Surrogate-model predictions (not calculations).

Cmce Ga(111) on Pm-3m TbMg(110); ML-r2SCAN+rVV10 (remark: this method failed a lab check); work of separation: 2.38 J/m2
hexagonal Ti(0001)/monoclinic Ta₂Se₃(101̄) interface; ML-r2SCAN+rVV10 (remark: this method failed a lab check); work of separation: 2.36 J/m2
W₂TaAl₂YN₆ [C222₁], (100) face; ML-DFT (r2SCAN); surface energy γ: 2.57 J/m2
amorphous Nb62K30Ni8 oxide; ML-r2SCAN+rVV10 (remark: a learned potential made the glass); Young's modulus: 46.5 GPa
Zr₄S₂C₃ [R3̄m], (0001) face; ML-DFT (r2SCAN); E_vac − EF: 5.97 eV
cubic Au(100)/cubic CoAl₂O₄(100) interface; ML-r2SCAN+rVV10 with HSE06 band edges (remark: this method failed a lab check); electron injection barrier: 2.74 eV
TaPd₂ deposited on c-BN(110); ML-r2SCAN with HSE06 band edges (remark: this method failed a lab check); electron injection barrier: 3.00 eV
Co₅Na₂O₁₀ [P1]; ML-r2SCAN+U; effective mass of a hole (m*h): 6.4 m_e
monolayer SnS2 on Cd(10-10); ML-r2SCAN+rVV10 with HSE06 band edges (remark: this method failed a lab check); electron injection barrier: 0.14 eV
bilayer PbBi₂Se₄; ML-r2SCAN+rVV10 (remark: this method failed a lab check); work of separation: 0.294 J/m2
glassy La-W-Si-O (cation ratio La:W:Si = 38:35:27); ML-r2SCAN with HSE06's shift (remark: a learned potential made the glass; this method failed a lab check); predicted Tauc bandgap Eg: 4.58 eV
GaZnAsTe [Pna2₁]; ML-hybrid DFT (HSE06); predicted electronic band gap: 1.68 eV